Estimates, from a fitted model

Columns: ML-estimated band gap [eV]; ML-estimated formation enthalpy [eV atom⁻¹]; ML-estimated atomic volume [Å³ per atom]
Cs3InBr6: 3.73 -1.73 40
Cd0.05Hg0.95Cl: 3.36 -0.71 27
Nd2MgO4: 4.97 -3.53 13.2
Cl3Cs0.4NiRb0.6 (P63/mmc): 3.36 -1.57 26
GdNbO₂N: 1.62 -2.68 12.6
GeNb₂O₆: 2.24 -2.53 12.2
Ho₂ZnTe₄ (holmium zinc telluride): 0.97 -1.27 32
cubic Cd₀.₅₅Zn₀.₄₅O (cadmium zinc oxide) (Fm3̄m, no. 225): 2.85 -1.50 11.6
Ba2CuLa2S6: 2.14 -2.15 25
KMn₂Nb₃O₁₀ (potassium manganese niobium oxide): 2.49 -2.66 13.0
Br2Cl4Cs2Zr: 4.05 -2.20 33
triclinic VCoBiO₅ (vanadium cobalt bismuth oxide) (P1̄, no. 2): 1.80 -1.81 13.3
Cu₂CdSnS₃.₂Se₀.₈: 1.35 -0.50 22
RuSi₀.₃Ge₀.₇: 0.20 -0.45 13.8
orthorhombic Y₃MoO₇ (yttrium molybdenum oxide) (P2₁2₁2₁, no. 19): 1.70 -3.36 13.0
Nd0.25Bi0.75FeO3: 2.01 -1.83 12.6
Rb₂Sn₂(BrCl)₃: 2.72 -1.46 34
Ba₆Tm₄Nb₃Ga₃O₂₄: 3.82 -3.24 14.1
CsGdSrSe₃ (cesium gadolinium strontium selenide): 3.18 -2.07 33
Al₀.₆₉Ga₀.₃₁N (aluminum gallium nitride): 4.98 -1.36 10.7
NbGeSe₆: 1.18 -0.51 25
Cs(GdS₂)₂: 2.55 -2.12 28
Cs₁.₇Rb₀.₃LiYCl₆: 7.34 -2.48 29
BaLa₂Ge₃S₁₀: 2.85 -1.39 25
Cd₀.₀₂Mg₀.₉₈Cu₂SnS₄: 1.63 -0.74 21
ErNbO₄ (erbium niobium oxide): 4.95 -3.46 12.2
tetragonal Ba₂CuV₀.₉₅Ti₀.₀₅O₄ (P4/mmm, no. 123): 1.51 -2.53 16.1
AsOsO: 1.51 -0.70 13.3
HfS₁.₆Se₀.₄: 1.73 -1.73 23
SiC₄N₈H₁₄Te₂F₆: 3.87 -0.64 11.7
Rb₀.₉₇K₀.₀₃AuO (rubidium potassium gold oxide): 2.03 -0.92 24
Sn₀.₀₈Te₀.₁Pb₀.₉₂Se₀.₉: 0.15 -0.47 29